| Formula | Theory | Remark | p-type SBH [eV] |
|---|---|---|---|
| hexagonal AlN(10-10) contacted by cubic AuZn(110) | ML-r2SCAN+rVV10 with HSE06 band edges | this method failed a lab check | 2.62 |